Estimated by a model fitted to DFT

{"formula": "film of FeCo(110) [Pm3̄m] on Ca₃WO₆(001) [P2₁/c]", "xc": "ML-estimated r2SCAN+rVV10", "remark": "this method failed a lab check: work of separation", "work of separation [J/m2]": 1.4}
{"formula": "film of Cr₃Si(100) [Pm3̄n] on NbB₂(101̄1) [P6/mmm]", "xc": "ML-estimated r2SCAN+rVV10", "work of separation [J/m2]": 4.4}
{"formula": "film of NbAs(001) [I4₁md] on Cu₆Sn₅(001) [C2/c]", "xc": "ML-estimated r2SCAN+rVV10", "work of separation [J/m2]": 3.4}
{"formula": "film of Ni₂B(110) [I4/mcm] on CdSnAs₂(110) [I4̄2d]", "xc": "ML-estimated r2SCAN+rVV10", "remark": "this method failed a lab check: work of separation", "work of separation [J/m2]": 2.7}